Compound	Space group	Theory	Lattice vibrational free energy at 200 K [meV/atom]
LiZr2Sc9Ru6	P4/mmm	ML-r²SCAN	13
MgCr4CuTe6S2	F-43m	ML-r²SCAN	6
Cs3SbS4	Pnma	ML-r2SCAN+rVV10	-14
CaAg2SiSeTe3	P1	ML-r²SCAN	-17